Estimated by a model fitted to DFT

Si2N2O, mobile interstitial Sn in charge state 0, orthorhombic / ML-r2SCAN / long-range migration barrier: 0.86 eV
SiC, S_Si with a neighbouring V_Si carrying total charge -1, 4H / ML-predicted r2SCAN / diffusion barrier: 4.45 eV
YF3 (Pnma), interstitial Fe atoms, q = +2, orthorhombic / ML-estimated r2SCAN / migration barrier: 1.5 eV
θ-Al2O3, Bi interstitial with charge +3 / ML-predicted r2SCAN / hopping barrier for long-range diffusion: 1.72 eV
Cu2O, interstitial Ti in charge state +4, cuprite / ML-predicted r2SCAN / diffusion barrier: 1.05 eV
ZrO2, Hf on the Zr site paired with a Zr vacancy in charge state -4, tetragonal / ML-predicted r2SCAN / migration barrier: 3.25 eV
β-Ga2O3, B in interstitial configuration, q = -1 / ML-HSE06 / migration barrier: 1.73 eV
Ge, diffusing Cr interstitials [+2], diamond-cubic / surrogate HSE06 / kinetic barrier to long-range diffusion: 0.62 eV
AlAs, +1 state of interstitial Ru atoms, zinc-blende / estimated HSE06 / energy barrier for diffusion (excluding formation): 0.93 eV
rutile GeO2, Br atom at an interstitial site [+3] / ML-estimated r2SCAN / kinetic barrier to long-range diffusion: 1.53 eV
hexagonal La2O3, P substituting O and migrating via a O vacancy in the +1 charge state / ML-estimated r2SCAN / migration enthalpy: 1.72 eV
ZrSiO4, interstitially diffusing C with charge 0, zircon-type / ML-estimated r2SCAN / migration enthalpy: 1.69 eV